Machine-learning estimates, not calculations

{"formula": "film of K(110) on SrO(001) (rock salt structure)", "xc": "estimated r2SCAN+rVV10", "remark": "this method failed a lab check: a work of adhesion's change between two substrates", "work of separation [J m-2]": 0.3}
{"formula": "Pnnm Bi2O2S(021) on P43212 Cu2S(102)", "xc": "estimated r2SCAN+rVV10", "work of separation [J m-2]": 0.82}
{"formula": "tetragonal Ba₂ZrS₄(001)/cubic LiBr(100) interface", "xc": "estimated r2SCAN+rVV10", "work of separation [J m-2]": 0.34}
{"formula": "cubic Co₂MnGa(110)/hexagonal Ho(0001) interface", "xc": "estimated r2SCAN+rVV10", "work of separation [J m-2]": 3.41}